Calculated results with some random noise added

zinc-blende GaAs in F-43m, O_As-V_As complex | approximate HSE06 (remark: the host may rearrange around O_As–v_As(0); O_As–v_As can rearrange into a lower defect; v_As can rearrange into a lower defect) | binding energy of the pair in charge state 0: 1.51 eV
C in Fd-3m, substitutional oxygen on the carbon sublattice beside arsenic at a carbon site | approximate HSE06 (remark: As_C–O_C(-1) is lower with its parts further apart) | fixed-charge binding energy for As_C(0) + O_C(-1) → As_C–O_C(-1): 5.9 eV
SnO2, F substituting O and migrating via a O vacancy in charge state +3, rutile | approximate r2SCAN (remark: The guest and the vacancy have formal charges of one sign, so they may repel, and be kept together only by the definition) | migration barrier (in all three dimensions): 1.74 eV
GeO2, 0 state of He_int, rutile | approximate r2SCAN | rate-limiting migration barrier (along [0 0 1]): 0.57 eV
rock-salt MgO, Na on Mg's site next to a vacancy of O | approximate HSE06 | transition level above valence band (+1/0): 3.49 eV
monoclinic ZrO2, one Sc atom in place of a host Zr atom in the first coordination shell of the O monovacancy | approximate HSE06 | binding energy (positive if they attract) (Sc_Zr(0) + v_O(+2) → Sc_Zr–v_O(+2)): 0.68 eV
crystalline InGaZnO4, with Ga and Zn ordered in rows, N substituting for O next to interstitial F | approximate HSE06 (remark: N_O–F_i can rearrange into a lower defect; F_i can rearrange into a lower defect) | energy lowering upon pairing, N_O(0) + F_i(-1) → N_O–F_i(-1): -0.07 eV
diamond cubic Si, Ge substituting for Si immediately neighbouring the Au-on-Si substitution | approximate HSE06 | binding energy (positive if they attract) (between neutral defects): 0.33 eV
wurtzite AlN, interstitial H atom and an interstitial N atom on neighbouring sites | approximate HSE06 | pair binding energy for a Fermi level at the valence band's top: -1.09 eV
bixbyite In2O3 in Ia-3, extra, interstitial hydrogen atom beside zinc substituting for indium | approximate HSE06 | transition level above valence band (+1/0): 0.42 eV
β-Ga2O3 in C2/m, substitutional Cl on the O sublattice next to Cl replacing an O atom | approximate HSE06 | binding energy (positive if they attract) (Fermi level at mid-gap): -0.34 eV
monoclinic HfO2, niobium on the hafnium site next to a Sc_Hf substitution | approximate HSE06 | neutral binding energy: 3.71 eV
bixbyite Y2O3, F on O's site next to N on O's site | approximate HSE06 | binding energy (positive if they attract) (F_O(+1) + N_O(-1) → F_O–N_O(0)): 0.5 eV
TiO2 in I41/amd, interstitial La diffusion, anatase, charge +3 | approximate HSE06 | long-range migration barrier (within the (0 0 1) plane): 1.67 eV
α-Al2O3, missing aluminum atom | approximate HSE06 (remark: v_Al can rearrange into a lower defect) | transition level for -2/-3 relative to the VBM: 2.2 eV
sphalerite (ZnS), Cl on S's site next to a vacancy of S | approximate HSE06 (remark: the host may rearrange around Cl_S–v_S(0)) | reaction energy gain for Cl_S(+1) + v_S(-1) → Cl_S–v_S(0): 1.29 eV
InP, -1 state of As substituting P and migrating via a P vacancy, zinc-blende | approximate HSE06 | rate-limiting migration barrier (in all three dimensions): 1.82 eV
β-Si3N4, Al_Si substitutional defect in the first coordination shell of the Ti_Si substitutional defect | approximate HSE06 | complex binding energy, Al_Si(0) + Ti_Si(0) → Al_Si–Ti_Si(0): -0.3 eV
La2O3, Hf_La–V_La complex carrying total charge -2, hexagonal | approximate r2SCAN | migration energy (within the (0 0 1) plane): 2.04 eV
3C-GaP, O on P's site next to Zn on Ga's site | approximate HSE06 | energy gain upon O_P(-1) + Zn_Ga(-1) → O_P–Zn_Ga(-2): 0.14 eV
YOF in R-3m, Mg_Y + V_Y complex [-4], rhombohedral | approximate r2SCAN (remark: 1 of the search's elastic bands or relaxations gave no result, which could hide a lower path; The guest and the vacancy have formal charges of one sign, so they may repel, and be kept together only by the definition) | migration energy (within the (0 0 1) plane): 3.04 eV
fcc Al, Al-site Pd with an adjacent Al vacancy | approximate r2SCAN | kinetic barrier to long-range diffusion (in all three dimensions): 0.9 eV
Si2N2O, Al_int [+1], orthorhombic | approximate HSE06 | long-range migration barrier (along [0 0 1]): 0.82 eV
2H-MoS2 in P63/mmc, F_S-V_Mo pair | approximate HSE06 | energy released by the reaction F_S(+1) + v_Mo(-1) → F_S–v_Mo(0): 2.62 eV